Approximate values from a learned model for known or invented materials (not calculations):

When Zr5Al3C2 (Cmcm) is calculated with ML-r²SCAN (remark: without LO-TO splitting), the ω_max(Γ) is 592 cm^-1. We ran ML-r2SCAN+rVV10 on Mg3S5Sr2 (Pnnm) (remark: without LO-TO splitting) and found that its ω_max(Γ) is 400 cm^-1.